# Approximate values from a learned model for possibly hypothetical materials (not calculations)

Na₅ScF₈ (C2, no. 5) was studied in ML-r²SCAN, where its m$_h$* equals 26 m0.

Within ML-r2SCAN+rVV10, Rb$_4$TlBr$_5$ (Immm, no. 71) is found to have a m$_h$* of 1.4 m0.

Within ML-r²SCAN, TaLu$_2$Ge$_3$S$_7$O$_4$ (C2/c, no. 15) is found to have a m$_h$* of 15 m0.

Within ML-r2SCAN+rVV10, In$_2$Na$_4$S$_5$ (P$\bar{1}$, no. 2) is found to have a m$_h$* of 2.2 m0.

Mn$_5$Sr$_6$O$_{15}$ (R32, no. 155) was studied in ML-r2SCAN+U, where its m$_h$* equals 22 m0.

BaSb$_2$B$_2$O$_7$ (I$\bar{4}$2d, no. 122) was studied in ML-r2SCAN+rVV10, where its m$_h$* equals 1.8 m0.

AlCuCOCl$_4$ (Fmm2, no. 42) was studied in ML-r2SCAN+rVV10, where its m$_h$* equals 15 m0.

Within ML-r²SCAN, AlBe$_2$Na$_2$Cs$_3$H$_{12}$ (P6$_3$mc, no. 186) is found to have a m$_h$* of 2.8 m0.

ZrCo$_3$O$_5$ (Pca2$_1$, no. 29) was studied in ML-r2SCAN+U, where its m$_h$* equals 6 m0.

Within ML-r2SCAN+rVV10, AuLaSrTeSe$_2$ (Cmcm, no. 63) is found to have a m$_h$* of 0.6 m0.

Within ML-r2SCAN+rVV10, CH$_3$Cl$_3$Sn (Pnma, no. 62) is found to have a m$_h$* of 4 m0.

TlKGeSeS$_2$ (P$\bar{1}$, no. 2) was studied in ML-r2SCAN+rVV10, where its m$_h$* equals 1.2 m0.

Within ML-r²SCAN, TaCO$_4$ (Immm, no. 71) is found to have a m$_h$* of 2.1 m0.

Within ML-r²SCAN, CrFrGe₃NbO₁₂ (P1̄) is found to have a m$_h$* of 5 m0.

Al$_5$As$_3$S$_3$ (Pmm2, no. 25) was studied in ML-r²SCAN, where its m$_h$* equals 0.8 m0.

Within ML-r²SCAN, Be$_2$MgN$_2$ (P$\bar{4}$m2, no. 115) is found to have a m$_h$* of 1.2 m0.

Within ML-r²SCAN, Hg$_6$Ca$_4$S$_5$F$_{10}$ (P1, no. 1) is found to have a m$_h$* of 3.2 m0.

Within ML-r²SCAN, Ge$_3$SeS$_2$O$_3$ (P222, no. 16) is found to have a m$_h$* of 2.8 m0.

Fe$_3$Sc$_2$O$_8$ (P$\bar{1}$, no. 2) was studied in ML-r2SCAN+U, where its m$_h$* equals 6 m0.

Within ML-r2SCAN+rVV10, LiBaAl3N4 (P42/m) is found to have a m$_h$* of 1.5 m0.

TiAs$_3$O$_8$ (P1, no. 1) was studied in ML-r2SCAN+U, where its m$_h$* equals 4 m0.

C8H24Cl2N4 (P1) was studied in ML-r2SCAN+rVV10, where its m$_h$* equals 8 m0.

Within ML-r2SCAN+rVV10, Cd$_2$BrF$_3$ (Pm, no. 6) is found to have a m$_h$* of 2.0 m0.

Within ML-r²SCAN, ordered Mg$_{0.9375}$Zn$_{0.0625}$O (P4/mmm, no. 123) is found to have a m$_h$* of 2.0 m0.